Calculated results with some random noise added

| formula | space group | system | theory | remark | result |
|---|---|---|---|---|---|
| beta-gallium oxide | C2/m, No. 12 | Be–vacancy complex (Be_Ga–v_Ga) | approximate HSE06 hybrid DFT | Be_Ga–v_Ga(0) can rearrange into a lower defect; Be_Ga–v_Ga can rearrange into a lower defect; v_Ga can rearrange into a lower defect | pair binding energy for neutral pair from neutral constituents (positive means attraction) 0.69 eV |
| AlN (aluminum nitride) | - | Zr–H complex (Zr_Al–H_i) | approximate HSE06 hybrid DFT | - | pair binding energy for neutral pair from neutral constituents (positive means attraction) 3.66 eV |
| Si2N2O | Cmc21 | Al on Si's site next to interstitial H | approximate HSE06 hybrid DFT | - | trap depth E_c − E_t (1+/0) 6.48 eV |
| quartz (silica) | P3221, No. 154 | P–O complex (P_Si–O_i) | approximate HSE06 hybrid DFT | - | trap level E_t − E_v (1+/0) 2.64 eV |
| HfSiO4 (hafnium silicate) | I41/amd, No. 141 | Al–Y complex (Al_Si–Y_Hf) | approximate HSE06 hybrid DFT | - | pair binding energy for neutral pair from neutral constituents (positive means attraction) 0.54 eV |
| GaAs (gallium arsenide) | - | interstitial Al diffusion, singly positive | approximate HSE06 hybrid DFT | - | energy barrier for three-dimensional migration 1.47 eV |
| 3C-silicon carbide | - | interstitial Cr diffusion, singly positive, unpaired electrons: 5 | approximate r2SCAN meta-GGA | - | energy barrier for three-dimensional migration 3.25 eV |
| anatase (titanium dioxide) | - | N–vacancy complex (N_O–v_O) | approximate HSE06 hybrid DFT | N_O–v_O(+1) is lower with its parts further apart; a level of N_O–v_O may be missing | pair binding energy for (N_O-v_O)^{•} formed from N_O′ + v_O^{••} (positive means attraction) 0.23 eV |
| HfZrO4 | Pc | N on O's site next to Sr on Hf's site, an ordered alloy | approximate HSE06 hybrid DFT | - | trap level E_t − E_v (1+/0) 2.14 eV |
| ZnSe (zinc selenide) | - | Al–vacancy complex (Al_Zn–v_Se) | approximate HSE06 hybrid DFT | the host may rearrange around Al_Zn–v_Se(-1) | pair binding energy for (Al_Zn-v_Se)′ formed from Al_Zn^{•} + v_Se^{×} + 2 e⁻ (positive means attraction) 0.85 eV |
| WC-type tantalum nitride | - | diffusion of the Cr_Ta-v_Ta complex | approximate r2SCAN meta-GGA | - | energy barrier for migration within the (0 0 1) plane 3.28 eV |
| bulk 2H-tungsten disulfide | - | interstitial Br diffusion, singly positive | approximate r2SCAN meta-GGA | - | energy barrier for migration within the (0 0 1) plane 0.68 eV |
| baddeleyite-type hafnium oxide | - | Lu at the Hf position | approximate HSE06 hybrid DFT | - | trap level E_t − E_v (1+/0) -0.25 eV |
| MgO (magnesium oxide) | - | Li–N complex (Li_Mg–N_O) | approximate HSE06 hybrid DFT | - | trap level E_t − E_v (3+/0) 1.09 eV |
| beta-silicon nitride | - | Zr at the Si position | approximate HSE06 hybrid DFT | some electrons of Zr_Si(-2) may be the host's own | trap level E_t − E_v (1-/2-) 5.11 eV |
| α-Al2O3 | R-3c | F on O's site next to Mg on Al's site | approximate HSE06 hybrid DFT | - | pair binding energy for neutral pair from neutral constituents (positive means attraction) 8.12 eV |
| BeO | P63mc | C migration by the vacancy mechanism, wurtzite, on O's site, paired with a vacancy of O, charge 0 | approximate r2SCAN meta-GGA | - | energy barrier for migration within the (0 0 1) plane 3.04 eV |
| diamond cubic Si | Fd-3m | B on Si's site next to Zn on Si's site | approximate HSE06 hybrid DFT | - | pair binding energy for neutral pair from neutral constituents (positive means attraction) 1.18 eV |
| monoclinic zirconia | - | Al–H complex (Al_Zr–H_i) | approximate HSE06 hybrid DFT | - | pair binding energy for E_F at midgap (positive means attraction) 1.2 eV |
| C | Fd-3m | Ge on C's site next to Sn on C's site | approximate HSE06 hybrid DFT | Ge_C–Sn_C(0) may not be converged | pair binding energy for neutral pair from neutral constituents (positive means attraction) -3.13 eV |
| La2O3 | P-3m1 | Mg migration by the vacancy mechanism, hexagonal, on La's site, paired with a vacancy of La, charge -4 | approximate r2SCAN meta-GGA | The guest and the vacancy have formal charges of one sign, so they may repel, and be kept together only by the definition | energy barrier for migration within the (0 0 1) plane 1.94 eV |
| zinc-blende GeSi | - | P–P complex (P_Ge–P_Ge), an ordered alloy | approximate HSE06 hybrid DFT | P_Ge–P_Ge(0) can rearrange into a lower defect; P_Ge–P_Ge can rearrange into a lower defect | pair binding energy for (P_Ge-P_Ge)^{×} formed from P_Ge^{•} + P_Ge^{•} + 2 e⁻ (positive means attraction) 0.16 eV |
| GaN (gallium nitride) | - | C–F complex (C_N–F_i) | approximate HSE06 hybrid DFT | C_N–F_i(+1) can rearrange into a lower defect; the host may rearrange around C_N–F_i(+1); C_N–F_i can rearrange into a lower defect; F_i can rearrange into a lower defect | pair binding energy for (C_N-F_i)^{•} formed from C_N^{×} + F_i^{•} (positive means attraction) 2.33 eV |
| Y2O3 | Ia-3 | Mn migration by the interstitial mechanism, bixbyite, charge +2, unpaired electrons: 5 | approximate r2SCAN meta-GGA | - | energy barrier for three-dimensional migration 0.34 eV |